Estimates from a network trained on simulations for possibly hypothetical materials (not first-principles results)

| Crystal | Space group | Case | Method | Remark | Result |
|---|---|---|---|---|---|
| non-crystalline Zr₀.₇₄B₀.₁₇Al₀.₀₉O₁.₄₃₁N₀.₂₉₃ | - | - | ML-r2SCAN+rVV10 | a learned potential made the glass | volumetric mass density 5.0 g/cm³ |
| Ni5Pt6Zn | Immm | (011) surface | ML-DFT-r2SCAN | - | specific surface energy 2.0 J/m² |
| Li2(OH)Cl | Pnma | - | ML-DFT-r2SCAN | - | compression modulus 24 GPa |
| rhombohedral HfMnCoSn | R3̄m | - | ML-DFT-r2SCAN | - | ΔHf -0.2 eV per atom |
| hexagonal CaAlSi | P6̄m2 | neutral silicon vacancy (VSi), μ_Si at the Si-rich limit | ML-DFT-r2SCAN | - | formation energy 1.8 eV |
| rhombohedral KBiSeS | R3m | - | ML-DFT-r2SCAN | - | CBM effective mass 0.26 m₀ |
| tetragonal Ca₄ZnS₅ | I4̄ | - | ML-r2SCAN+rVV10 | - | compression modulus 45 GPa |
| Hg24CrW7O48 | Fm-3m | - | ML-DFT-HSE06 | - | ΔHf -0.9 eV per atom |
| monoclinic Ca₈MgSn₂ | C2/m | - | ML-DFT-r2SCAN | - | ΔHf -0.3 eV per atom |
| monoclinic PtTiSF₆ | P2₁ | - | ML-DFT-r2SCAN | - | shear elastic modulus 14 GPa |
| monoclinic Cs₂PdS₂ | P2/c | - | ML-r2SCAN and r2SCAN+rVV10 | - | ε_inf 5.3 |
| monoclinic Ba₂GaSiP | P2₁/m | silicon vacancy (VSi) | ML-r2SCAN+rVV10 with HSE06 band edges | further charges may be stable | charge-state transition level (+1/0) referenced to the VBM 0.3 eV |
| tetragonal Ni₉Pt | I4₁/a | (112) slab | ML-DFT-r2SCAN | - | specific surface energy 2.1 J/m² |
| tetragonal TbSe₂ | P4/nmm | - | ML-r2SCAN+rVV10 | - | shear elastic modulus 42 GPa |
| cubic WPd₇ | Fm3̄m | (100) slab | ML-DFT-r2SCAN | - | workfunction 4.7 eV |
| trigonal CsMnZn₂Fe₁₀O₂₀ | P3̄m1 | - | ML-r2SCAN+U | - | ΔHf -1.7 eV per atom |
| SnGe4PbSe6 | Pmn21 | - | ML-GW (G₀W₀@r2SCAN) | - | predicted E_gap 1.3 eV |
| hexagonal In₂SnO | P6₃/mmc | - | ML-r2SCAN+rVV10 | - | shear elastic modulus 15 GPa |
| RhSn | P6/mmm | (20-21) surface | ML-DFT-r2SCAN | - | workfunction 4.5 eV |
| fcc Au | - | dilute Mn dopant | ML-DFT-r2SCAN | - | solution energy referenced to the solute's elemental chemical potential -0.9 eV |
| P6₃mc InN (112̄0) on a Fm3̄m CaS (100) substrate | - | - | ML-r2SCAN+rVV10 | this method failed a lab check | work of interfacial separation 1.0 J/m² |
| orthorhombic BaNi₂Sn | Cmcm | - | ML-DFT-r2SCAN | - | shear elastic modulus 24 GPa |
| tetragonal HfBeSb₂ | P4/mmm | (211) slab | ML-DFT-r2SCAN | - | specific surface energy 0.3 J/m² |
| non-crystalline 41BaO-30HfO₂-29ZrO₂ (mol%) | - | - | ML-DFT-r2SCAN | a learned potential made the glass | static dielectric constant ε0 17 |
| orthorhombic YGaO₃ | Pnma | (001) slab, from the bulk band edges | ML-DFT-r2SCAN | - | E_vac − E_VBM 6.4 eV |
| trigonal Sc₃SeCl₇ | P3m1 | - | ML-r2SCAN+rVV10 | - | mh 2.9 m₀ |
| amorphous Si95Co5 oxynitride with 49% N | - | - | ML-r2SCAN+rVV10 | a learned potential made the glass | Young's modulus (Y) 161 GPa |
| monoclinic BaMo₃O₁₀ | P2₁/c | niobium atom occupying a molybdenum lattice site (NbMo) | ML-DD-RSH-CAM | further charges may be stable | charge-state transition level (0/−1) referenced to the VBM 2.3 eV |
| La4AgCl3 | R-3m | - | ML-DFT-HSE06 | - | predicted E_gap 0.0 eV |
| amorphous Ga₀.₈Si₀.₂O₁.₁₆N₀.₂₉ deposited on Ge | - | - | ML-r2SCAN with hybrid band edges | a learned potential made the glass; this method failed a lab check | electron barrier height 0.8 eV |
| cubic KNaEuFeF₆ | F4̄3m | - | ML-r2SCAN, quasi-harmonic to first order | - | αV/3 at room temperature (r2SCAN) 28 ppm/K |
| Ag (001) on top of K-terminated KMgF₃ (001) | - | - | ML-r2SCAN+rVV10 with HSE06 band edges | - | n-type Schottky barrier 5.3 eV |